ML estimates for materials that may not exist

Task: estimate the ML-r2SCAN+rVV10 result for 2L-MoAg₂S₄ (remark: this method failed a lab check).
Answer: work of adhesion (W_ad) 0.247 J/m^2

Q: What does ML-r2SCAN with HSE06 band edges give for the ZnS (001)/LaSe interface (remark: this method failed a lab check)?
A: The Schottky barrier height for electrons is 0.98 eV.